FePtRu (space group P3) / ML-DFT (r2SCAN) / shear modulus 95 GPa
Ac₂P₃N₇ (space group Cccm) / ML-DFT (r2SCAN) / energy of formation -1.2 eV/atom
SrCa₂Se₆·5H₂O (space group C2/c) / ML-r2SCAN+rVV10 / hole mass 2.4 m_e
amorphous Ge₃₀Sb₃₉Se₃₁ / ML-r2SCAN+rVV10 (remark: a learned potential made the glass) / density 5.4 g/cm³
CaIr₂Sb₂ (space group P4/nmm) / ML-DFT (r2SCAN) / shear modulus 30 GPa
Cs2BaAg4Os2Cl16 (space group I-42d) / ML-DFT (r2SCAN) / electronic permittivity 4.4
Tl₂CoO₃ (space group Cmcm) / ML-r2SCAN+U / bulk modulus 39 GPa
Au₂Cd (space group P6₃/mmc) / ML-DFT (r2SCAN) / bulk modulus 118 GPa
amorphous La74Ti15Y11 oxide / ML-r2SCAN+rVV10 (remark: a learned potential made the glass) / density 5.9 g/cm³
Ho2PoS2 (space group I4/m) / ML-r2SCAN+rVV10 / mean electron mass 0.6 m_e
Zn₀.₆₈₇₅Cd₀.₃₁₂₅S₀.₁₂₅Se₀.₈₇₅–In₀.₂₅Al₀.₁₂₅Ga₀.₆₂₅As₀.₈₇₅P₀.₁₂₅ heterointerface on a (110) GaP substrate / ML-HSE06+SOC (remark: this method failed a lab check) / electron barrier from the first layer into the second 0.1 eV
amorphous Al₀.₅₂Hf₀.₃₆Y₀.₀₇Zr₀.₀₅O₀.₆₀₂N₀.₇₃₅ / ML-r2SCAN+rVV10 (remark: a learned potential made the glass) / density 6.3 g/cm³
ThZrN₂ (space group R3̄m) / ML-r2SCAN, quasi-harmonic to first order / mean linear thermal expansion at 300 K by r2SCAN 7 10⁻⁶/K
SiO₂ covered by BiTa / ML-DFT (r2SCAN) (remark: a learned potential made the glass) / unrelaxed work of separation 0.1 J/m²
amorphous 68BaO–32SiO₂ (mol%) / ML-r2SCAN+rVV10 (remark: a learned potential made the glass) / Young's modulus 47 GPa
amorphous P7Si7Te69Se17 / an ML model of a learned potential / density 5.1 g/cm³
In(101) on B-ended VB2(0001) (aluminium diboride structure) / ML-r2SCAN+rVV10 (remark: this method failed a lab check) / work of separation 1.9 J/m²
Ba6Nb2O11 (space group P1) / ML-r2SCAN+rVV10 / shear modulus 38 GPa
(100)-oriented Fe₄V₃Ga surface (space group Pmmm) / ML-r2SCAN+rVV10 / work function 4.6 eV
K2Sc2UTe3Se3 (space group P-1) / ML-r2SCAN+rVV10 / mean electron mass 7 m_e
Al₂MnO(BO₃)₂ (space group P6₃mc) / ML-hybrid DFT (HSE06) / estimated band gap 4.8 eV
P1̄ CaGe₂O₅(100)/Pmn2₁ AgCd₂GaS₄(100) interface / ML-r2SCAN+rVV10 (remark: this method failed a lab check) / work of separation 0.8 J/m²
HfTi₂Mn₂Cr₆Re (space group P6̄m2) / ML-DFT (r2SCAN) / plasma frequency 1.9 eV
(010)-oriented Lu₂MoO₆ surface (space group P2/c) / ML-DFT (r2SCAN) / surface energy 1.0 J/m2
amorphous Te₀.₇₅Ta₀.₂Y₀.₀₅O₁.₁₇₁N₀.₆₀₃ / an ML model of a learned potential / density 5.3 g/cm³
BiScCl6 (space group C2) / ML-r2SCAN+rVV10 / mean electron mass 6 m_e
LuB2 on AlGaN2(000-1) / ML-DFT (r2SCAN) / interface energy -0.1 J/m²
Y₁₈Zn₄Te₃S₃₃O (space group P1̄) / ML-r2SCAN+rVV10 / energy of formation -2.0 eV/atom
BaTi₂(P₂O₇)₂ (space group P2₁), evaluated at temperature T = 300 K / ML-r2SCAN+U / isotopically pure lattice thermal conductivity 1.9 W/(m K)
amorphous 33.3P₂O₅–41.3PbO–25.3SiO₂ (mol%) / ML-r2SCAN+rVV10 (remark: a learned potential made the glass) / Young's modulus 41 GPa
ordered Cd₀.₇₅Zn₀.₂₅Te (space group I4̄2m), Cu at an interstitial site / an ML model of the study of a defect (r2SCAN, against HSE06's band edges) (remark: further charges may be stable) / defect's formation energy in mid-gap, under the growth that favours it 1.0 eV
amorphous Ni₃₈H₂₄N₃₈ (2.363 g/cm3) / ML-r2SCAN+rVV10 (remark: a learned potential made the glass) / formation energy 0.1 eV/atom